Neural-network predictions for possibly hypothetical materials (not simulated directly):

ML-r²SCAN run on Hf2RhIrGe2 (Pmc21) finished: predicted band gap = 0.00 eV
ML-r2SCAN with hybrid band edges run on a-Er₀.₆Si₀.₄O₁.₇/GaN (remark: a learned potential made the glass; this method failed a lab check; 4f levels left out) finished: electron injection barrier = 2.55 eV
ML-HSE06 + SOC run on In0.5Ga0.5Sb/CdS0.0625Se0.9375 on GaSb(001) (remark: this method failed a lab check) finished: conduction band offset (CdS₀.₀₆₂₅Se₀.₉₃₇₅ relative to In₀.₅Ga₀.₅Sb) = -0.49 eV
ML-r²SCAN run on hexagonal CsTbO₂ (P6₃/mmc, No. 194) finished: CBM effective mass = 0.52 m_e
ML-r2SCAN+rVV10 run on Zn(0001)–monolayer MoSi₂N₄ interface finished: unrelaxed interfacial cleavage energy = 0.37 J/m^2
ML-PBEsol + SOC run on trigonal Ta₂B (P3̄m1, No. 164) finished: room-temperature resistivity = 16.5 micro-ohm cm
ML-r2SCAN+rVV10 run on cubic Co₃Nb (Pm3̄n, No. 223) finished: B_0 = 208 GPa
ML-r2SCAN+rVV10 run on film of Pm3̄m TiIr₃(110) on I4̄2d AgInTe₂(110), fit 2 (remark: this method failed a lab check) finished: interfacial work of separation = 2.53 J/m^2
ML-HSE06 + SOC run on junction between AlAs₀.₇₅P₀.₂₅ and In₀.₈₇₅Ga₀.₁₂₅As₀.₁₂₅P₀.₈₇₅, (001) orientation, at the in-plane lattice constant of AlAs (remark: this method failed a lab check) finished: valence band offset (AlAs₀.₇₅P₀.₂₅ relative to In₀.₈₇₅Ga₀.₁₂₅As₀.₁₂₅P₀.₈₇₅) = -0.37 eV
ML-r2SCAN+rVV10 run on In₀.₁₂Ge₀.₃₂Te₀.₃Se₀.₂₆ glass (remark: a learned potential made the glass) finished: E-modulus = 27.4 GPa
ML-HSE run on monoclinic Cu₂ZnSiTe₃S (Cm, No. 8), nitrogen-for-sulfur substitution (N_{S}) (remark: further charges may be stable) finished: trap level E_t − E_v (0/−1) = 0.02 eV
ML-r²SCAN run on hexagonal Hf₄PbB₇(101̄0) slab (P6̄m2, No. 187) finished: surface energy γ = 2.34 J/m^2
ML-r2SCAN with HSE06's shift run on silicon strontium zirconium aluminum oxynitride glass (Sr/(Si+Sr+Zr+Al) = 0.26, Zr/(Si+Sr+Zr+Al) = 0.14, Al/(Si+Sr+Zr+Al) = 0.1, N/(N+O) = 0.2) (remark: a learned potential made the glass; this method failed a lab check) finished: predicted Tauc gap energy E_T = 4.50 eV
ML-r2SCAN+U and HSE06 run on tetragonal Na₂TiSi₄O₁₁ (I4/m, No. 87) finished: static dielectric constant = 8.0
ML-r2SCAN with hybrid band edges run on a-SiO₁.₇₁N₀.₁₉/InP (remark: a learned potential made the glass; this method failed a lab check) finished: electron injection barrier = 4.32 eV
ML-r2SCAN+rVV10 with HSE06 band edges run on 1T-TaSe₂–monolayer HfSe₂ interface (remark: this method failed a lab check) finished: electron injection barrier = 0.32 eV